Machine-learning estimates, not calculations

## cubic MgPd(110)/trigonal Ti₃O(0001)
ML-estimated r2SCAN+rVV10 results
separation work: 3.33 J m-2

## tetragonal TiSb₂(110)/cubic Si(110)
ML-estimated r2SCAN+rVV10 results
remark: this method failed a lab check: work of separation
separation work: 1.98 J m-2

## δ-UO₃(110)/1:2 ordered perovskite Ba₃MgNb₂O₉(10-12)
ML-estimated r2SCAN+rVV10 results
separation work: 1.94 J m-2

## P63/mcm Zr5Ge3(10-10) on Fm-3m Ir(100)
ML-estimated r2SCAN+rVV10 results
separation work: 5.65 J m-2